These calculated values have been blurred a little, so none is exact.

For reference, the approximate dielectric-dependent hybrid + SOC valence band lineup (BaHf0.25Ge0.75O3 measured from YGa0.25Lu0.75O3) for the BaHfxGe1−xO3 (x = 0.25)–YGaxLu1−xO3 (x = 0.25) heterointerface grown on BaHf0.25Ge0.75O3(001) is -0.66 eV.
The entry for Zn(Ga)-Zr(Ga) in monoclinic gallium sesquioxide records the approximate HSE association energy (positive if bound) for Zn(Ga)^{-} + Zr(Ga)^{+} → (Zn(Ga)-Zr(Ga))^{0} as 0.41 eV.
The approximate HSE prediction for the migration barrier for 3D percolation of vacancy-mediated calcium diffusion on the cadmium sublattice in zinc-blende cadmium(II) telluride (F-43m, charge state -2) is about 1.1 eV.
Modelling C in place of N at the interface of In0.25Ga0.75N on GaN(0001) (2.85×10¹⁴ per cm²) with approximate r²SCAN, one finds that the energy change on moving the dopant from the main interface site to the N site in the sixth atomic layer on the GaN side is 0.2 eV.
For GaSe/GeH bilayer, approximate r²SCAN+rVV10 with HSE06 band edges gives the conduction band lineup (GaSe measured from GeH) as about -0.2 eV.
Here the metastable (−/0) CTL below the CBM for a vacancy of Hf next to interstitial Li in monoclinic HfO2 (P21/c) (remark: the host may rearrange around v_Hf–Li_i(0)) is given by approximate HSE as about 3.84 eV.
Next is C(O)-C(O) in alpha-aluminum(III) oxide (remark: C_O–C_O(+6) may not be converged; a level of C_O–C_O may be missing), where approximate HSE puts the metastable (5+/6+) CTL below the CBM at about 6.28 eV.
The conduction band lineup (Al1O1.09N0.27 measured from InGaAs2) for an amorphous AlO1.09N0.27 gate dielectric on InGaAs2 (remark: a learned potential made the glass; this method failed its lab check), according to approximate r²SCAN with hybrid band edges, is about 2.50 eV.
The approximate HSE06 + SOC functional places the energy of segregation from the bulk for the Sn-doped a-Ti0.50Si0.50/Si contact (sample 3, dopant on Si site 4 in the film, coordination 7 Ti + 3 Si) at 1.02 eV.
The short answer is that the approximate r²SCAN ΔE relative to the closest pair (lowest found, q = +2, d = 5.67 Å) for Cl(Se)-Cl(Se) in zinc-blende ZnSe (F-43m) is about 0.18 eV.
Using approximate r²SCAN, we find that the barrier to migration along the (0 0 1) plane for Na migration by the interstitial mechanism in YOF (R-3m, rhombohedral, charge +1) is about 3.41 eV.
If approximate HSE06 + SOC is used for In substituting for Si in plane 3 (site 2, 4 Si neighbors) at the a-Ti0.50Si0.50/Si interface, sample 1, the resulting energy of segregation from the bulk is -0.6 eV.
In the approximate r²SCAN description of Al(Si)-P(Si) in sinoite (disilicon dinitride oxide), the (0/+) CTL above the VBM is 0.2 eV.
For LaOCl/CH bilayer (remark: this method failed a lab check: barrier for holes), we find the approximate r²SCAN+rVV10 with HSE06 band edges valence band lineup (CH measured from LaOCl) to be 2.92 eV.
If you need the metastable (3−/2−) CTL below the CBM for V(O)-V(O) in wurtzite beryllium monoxide (P6_3mc), approximate HSE gives about 0.54 eV.
The approximate r²SCAN data give the upper bound on the 3D migration barrier for diffusion of interstitial iron in corundum aluminum(III) oxide (R-3c, charge state +2) (remark: At the highest saddle the closed shell isn't the lowest electronic state; If the spin changes on the way, to 4 unpaired electrons, the barrier in r2SCAN could be as low as 3.06 eV; If the spin changes on the way, to 4 unpaired electrons, the barrier in HSE06 could be as low as 2.54 eV; If the spin changes on the way, to 2 unpaired electrons, the barrier in r2SCAN in the smaller cell could be as low as 3.61 eV) as about 5.3 eV.
